Estimates, from a fitted model

For each compound: ML-estimated linear coefficient of thermal expansion [10⁻⁶/K]; ML-estimated thermal conductivity [W/(m K)]; ML-estimated volume per atom [Å³]; ML-estimated bulk modulus [GPa]; ML-estimated Debye temperature [kelvin]
Mn0.65Fe0.35GeO3 | 7.9, 3.40, 11.7, 130, 470
Bi2SO6 | 11, 1.49, 13.5, 80, 290
Rb2SeO8 | 41, 0.88, 18.1, 16.6, 180
BaFeGeF | 16, 3.13, 20, 61, 280
CuHg2InTe4 | 7.2, 1.25, 31, 40.7, 160
V-Mn-Cr-Al compound VMnCrAl (Fm-3m) | 12, 17.9, 13.4, 133, 510
cerium copper oxide CeCuO3 | 10, 4.02, 12.3, 135, 400
barium strontium antimonide Ba0.06Sr0.94Sb | 16, 1.21, 36, 37.0, 210